According to ML-r2SCAN+U+rVV10, PtGaTi3Cs2O8 (P6/mmm) has an estimated energy band gap of 0.00 eV.

At the ML-r²SCAN level, Ti8NiN11 (Cm) shows an estimated energy band gap of 0.00 eV.

According to ML-r²SCAN, Sr23Tb6 (Fm-3m) (remark: 4f levels left out) has an estimated energy band gap of 0.00 eV.

At the ML-r²SCAN level, TiNbCAs (P-6m2) shows an estimated energy band gap of 0.00 eV.

According to ML-r²SCAN, Lu2Am2Hf3H12Ir2 (P1) has an estimated energy band gap of 0.00 eV.

According to ML-r²SCAN, Ga6Cu3Ni3Pt4 (I4/mmm) has an estimated energy band gap of 0.00 eV.

According to ML-r²SCAN, La6RhIr2 (C2/c) has an estimated energy band gap of 0.00 eV.

According to ML-r²SCAN, Sr2Li2AsP (P-6m2) has an estimated energy band gap of 1.57 eV.

According to ML-r2SCAN+U, ZrCoSr2O6 (Fm-3m) has an estimated energy band gap of 1.43 eV.

At the ML-r²SCAN level, Pb3InO3 (P63/mmc) shows an estimated energy band gap of 0.00 eV.

At the ML-PBEsol level, SnIrGa (Pnma) shows an estimated energy band gap of 0.00 eV.

At the ML-r²SCAN level, LiBO2 (P3121) shows an estimated energy band gap of 7.57 eV.

According to ML-r²SCAN, YAl2N3 (Cmc21) has an estimated energy band gap of 2.76 eV.

At the ML-r2SCAN+rVV10 level, AuCo3Fe8 (P4/nmm) shows an estimated energy band gap of 0.00 eV.

According to ML-r2SCAN+rVV10, MoV3Se8 (Pm) has an estimated energy band gap of 0.00 eV.

At the ML-r²SCAN level, Cs2GeO6H6 (R-3) shows an estimated energy band gap of 4.94 eV.